ML estimates for materials that may not exist.

silver protactinium oxide Ag3PaO4 in C2/m, no. 12, (010) face
functional: ML-r2SCAN
ionization energy: 5.5 eV

crystalline WTi/a-Al2O3
functional: ML-r2SCAN
remark: a learned potential made the glass
unrelaxed work of separation: 3.7 J/m²

Ta–Mg–O glass (26 at.% Ta, 4.6 at.% Mg and 69.5 at.% O)
functional: ML-r2SCAN+rVV10
remark: a learned potential made the glass
density: 7.3 g/cm³

SnMgYLuO6 in P2_1, no. 4
functional: ML-r2SCAN
electronic permittivity: 3.9

Ca2Rh2Ge in Immm
functional: ML-r2SCAN
estimated band gap: 0.0 eV

Sn (100) coating on Fe2P-type Pd2Si (11−21)
functional: ML-r2SCAN+rVV10
remark: this method failed a lab check
work of separation: 1.8 J/m²

Ti3AlSi5 in Cmcm
functional: ML-PBEsol
shear modulus: 109 GPa

LaV2PO9 in P21/c, (001) surface, from the bulk band edges
functional: ML-r2SCAN
ionization energy: 8.4 eV

AlAsTeSe glass (atomic ratio Al:As:Te:Se = 6:19:22:53)
functional: ML-HSE06
remark: a learned potential made the glass
estimated gap without tail states: 1.7 eV

Cs2SnTe4 in C2/c
functional: ML-r2SCAN+rVV10
hole mass: 1.9 m_e

AsS glass (atomic ratio As:S = 45:55)
functional: an ML model of a learned potential
density: 3.1 g/cm³

sodium magnesium scandium telluride NaMg2ScTe4 in Pmn2_1, no. 31
functional: ML-HSE06
estimated band gap: 3.1 eV

GeSbS glass (atomic ratio Ge:Sb:S = 16:6:78)
functional: an ML model of a learned potential
density: 2.5 g/cm³

amorphous Si57Ir34Ni9 oxynitride with 32% N
functional: ML-r2SCAN+rVV10
remark: a learned potential made the glass
formation energy: -1.9 eV/atom

Fdd2 Sr3P4 (100) on C2/m BiS2 (10-1)
functional: ML-r2SCAN+rVV10
remark: this method failed a lab check
work of separation: 1.2 J/m²

ScYO4 in Cm, no. 8, (201) face
functional: ML-r2SCAN+rVV10
surface energy: 1.2 J/m2